ML-HSE06 hybrid DFT gives Lu4Se7 (P-42m) an estimated band gap of 0.0 eV. ML-HSE06 hybrid DFT gives Ag8AsCl5 (C2/m) an estimated band gap of 0.9 eV. ML-HSE06 hybrid DFT gives NiGa4Si4Te11 (P1) an estimated band gap of 1.0 eV. ML-HSE06 hybrid DFT gives SmBiSe2S (P3m1) (remark: 4f levels left out) an estimated band gap of 1.7 eV.